* ZrBr homobilayer: ML-r²SCAN+rVV10 (remark: this method failed a lab check) work of separation 0.277 J m-2